Compound; Method; Remark; Result
amorphous Sb76Sc14Ti10 oxide; ML-HSE06 hybrid DFT; a learned potential made the glass; predicted energy gap including band tails 3.71 eV
Si0.65Mg0.35O1.483N0.112 glass; ML-HSE06 hybrid DFT; a learned potential made the glass; predicted energy gap including band tails 4.84 eV
48.1Al2O3–37Ta2O5–14.8SiO2 glass (mol%); ML-r2SCAN meta-GGA; a learned potential made the glass; predicted energy gap including band tails 3.81 eV
Ge65Sb12Se23 glass; ML-r2SCAN+D3; a learned potential made the glass; predicted bandgap energy with band tails omitted 1.19 eV
Si0.83Al0.17O1.615N0.2 glass; ML-r2SCAN meta-GGA; a learned potential made the glass; predicted energy gap including band tails 4.30 eV
amorphous La63Y37 oxynitride with 37% N; ML-HSE06 hybrid DFT; a learned potential made the glass; predicted energy gap including band tails 2.94 eV
amorphous Si50Tm34Sc16 oxide; ML-r2SCAN meta-GGA; a learned potential made the glass; predicted energy gap including band tails 4.49 eV
84.4SiO2–8.7La2O3–3.5Y2O3–3.5Sc2O3 glass (mol%); ML-r2SCAN meta-GGA; a learned potential made the glass; predicted energy gap including band tails 4.53 eV
Al0.54Si0.37Sr0.09O1.297N0.229 glass; ML-r2SCAN meta-GGA; a learned potential made the glass; predicted energy gap including band tails 3.59 eV
Si15Te85 glass; ML-r2SCAN+D3; a learned potential made the glass; predicted bandgap energy with band tails omitted 1.02 eV
81.7SiO2–13.6Al2O3–4.7Ta2O5 glass (mol%); ML-r2SCAN meta-GGA; a learned potential made the glass; predicted energy gap including band tails 4.13 eV
Sb28Si23Te33Se16 glass; ML-HSE06 hybrid DFT; a learned potential made the glass; predicted bandgap energy with band tails omitted 1.59 eV